Estimates for ideal, clean interfaces

We ran ML-predicted r2SCAN+rVV10 on orthorhombic Sc₂Te₃(001) on top of cubic Ge(110) and found that its work per unit area to separate the interface into two free surfaces is 1.19 J/m2.
We ran ML-predicted r2SCAN+rVV10 on hexagonal WSe₂(0001) on top of rhombohedral NaLuS₂(0001) and found that its work per unit area to separate the interface into two free surfaces is 0.27 J/m2.
We ran ML-predicted r2SCAN+rVV10 on MAX-phase Ti₂GaN(0001) on top of cubic SnF₃(100) (remark: this method failed a lab check: work of separation) and found that its work per unit area to separate the interface into two free surfaces is 3.75 J/m2.
We ran ML-predicted r2SCAN+rVV10 on cubic MgPd(110) on top of α-Al(110) and found that its work per unit area to separate the interface into two free surfaces is 2.27 J/m2.
We ran ML-predicted r2SCAN+rVV10 on tetragonal TaO₂(100) on top of WC-type MoP(101̄1) and found that its work per unit area to separate the interface into two free surfaces is 1.79 J/m2.
We ran ML-predicted r2SCAN+rVV10 on cubic Fe(110) on top of cubic NbRuSb(110) (remark: this method failed a lab check: work of separation) and found that its work per unit area to separate the interface into two free surfaces is 3.83 J/m2.
We ran ML-predicted r2SCAN+rVV10 on rhombohedral PdCoO₂(011̄2) on top of trigonal Ti₆O(0001) and found that its work per unit area to separate the interface into two free surfaces is 5.11 J/m2.
When hexagonal Ti(0001) on top of tetragonal Ba₂ZrO₄(001) is calculated with ML-predicted r2SCAN+rVV10 (remark: this method failed a lab check: work of separation), the work per unit area to separate the interface into two free surfaces is 1.5 J/m2.
We ran ML-predicted r2SCAN+rVV10 on cubic Sc₃InN(110) on top of orthorhombic Ru₅Si₃(010) and found that its work per unit area to separate the interface into two free surfaces is 3.64 J/m2.
When Fm-3m KCl(110) on Fm-3m CsF(110) is calculated with ML-predicted r2SCAN+rVV10, the work per unit area to separate the interface into two free surfaces is 0.69 J/m2.
When bcc V(111) on top of monoclinic Co₂Al₉(101) is calculated with ML-predicted r2SCAN+rVV10, the work per unit area to separate the interface into two free surfaces is 4.18 J/m2.
We ran ML-predicted r2SCAN+rVV10 on cubic HfB₁₂(111) on top of cubic Cu₃Au(111) and found that its work per unit area to separate the interface into two free surfaces is 3.76 J/m2.
We ran ML-predicted r2SCAN+rVV10 on the MoO₂(1̄01) (tugarinovite type)/La(001) interface (remark: this method has passed no lab check, and failed one on pairs that react) and found that its reversible work per unit area to separate the interface into two free surfaces is 2.93 J/m2.
We ran ML-predicted r2SCAN+rVV10 on cubic FeRh(111) on top of orthorhombic Y₄C₅(010) and found that its work per unit area to separate the interface into two free surfaces is 3.8 J/m2.
When cubic FeRh(100) on top of rhombohedral Sr₂NI(101̄4) is calculated with ML-predicted r2SCAN+rVV10 (remark: this method failed a lab check: work of separation), the work per unit area to separate the interface into two free surfaces is 1.81 J/m2.
When orthorhombic AuSn₄(010) on top of cubic BAs(100) is calculated with ML-predicted r2SCAN+rVV10 (remark: this method failed a lab check: work of separation), the work per unit area to separate the interface into two free surfaces is 1.67 J/m2.
When monoclinic TaAs₂(201̄) on top of hexagonal CdS(101̄0) is calculated with ML-predicted r2SCAN+rVV10 (remark: this method failed a lab check: work of separation), the work per unit area to separate the interface into two free surfaces is 0.82 J/m2.
When MoSi2-type TaNi₂(112) on top of cubic FeRh(110) is calculated with ML-predicted r2SCAN+rVV10, the work per unit area to separate the interface into two free surfaces is 4.07 J/m2.
We ran ML-predicted r2SCAN+rVV10 on Fd-3m Si(100) on Fm-3m SrSe(100) and found that its work per unit area to separate the interface into two free surfaces is 0.58 J/m2.
We ran ML-predicted r2SCAN+rVV10 on cubic ScSb(100) on top of hexagonal WN(101̄0) and found that its work per unit area to separate the interface into two free surfaces is 1 J/m2.
We ran ML-predicted r2SCAN+rVV10 on cubic AlAs(110) on top of monoclinic Gd₃BiO₃(100) and found that its work per unit area to separate the interface into two free surfaces is 1.38 J/m2.
When Im-3m Cr(110) on P4/mbm Mo3B2(100) is calculated with ML-predicted r2SCAN+rVV10, the work per unit area to separate the interface into two free surfaces is 4.65 J/m2.
When P63/mmc Ti2AlC(0001) on Pnnm NiSb2(101) is calculated with ML-predicted r2SCAN+rVV10, the work per unit area to separate the interface into two free surfaces is 3.22 J/m2.
We ran ML-predicted r2SCAN+rVV10 on I41/amd WB(001) on P63/mmc MoTe2(0001) (remark: this method failed a lab check: work of separation) and found that its work per unit area to separate the interface into two free surfaces is 0.84 J/m2.
When fluorite-type NiSi₂(111) on top of face-centered cubic Ni(100) is calculated with ML-predicted r2SCAN+rVV10, the work per unit area to separate the interface into two free surfaces is 3.94 J/m2.
When tetragonal CoPt(001) on top of defect chalcopyrite ZnAl₂Se₄(001) is calculated with ML-predicted r2SCAN+rVV10 (remark: this method failed a lab check: work of separation), the work per unit area to separate the interface into two free surfaces is 1.83 J/m2.
We ran ML-predicted r2SCAN+rVV10 on hexagonal Ti(0001) on top of tetragonal ZrSiS(001) and found that its work per unit area to separate the interface into two free surfaces is 3.01 J/m2.
When orthorhombic PdGe(101) on top of cubic Mo₃Ge(100) is calculated with ML-predicted r2SCAN+rVV10, the work per unit area to separate the interface into two free surfaces is 3.48 J/m2.
When R3m MoS2(0001) on P4/nmm LaOBr(001) is calculated with ML-predicted r2SCAN+rVV10, the work per unit area to separate the interface into two free surfaces is 0.24 J/m2.
We ran ML-predicted r2SCAN+rVV10 on α-W(100) on top of hexagonal Ru₇B₃(112̄0) and found that its work per unit area to separate the interface into two free surfaces is 6.15 J/m2.
When C40 TaGe₂(0001) on top of fcc Au(111) is calculated with ML-predicted r2SCAN+rVV10, the work per unit area to separate the interface into two free surfaces is 2.46 J/m2.
When Fm-3m Cu(110) on Pm-3m TmIn3(111) is calculated with ML-predicted r2SCAN+rVV10, the work per unit area to separate the interface into two free surfaces is 2.46 J/m2.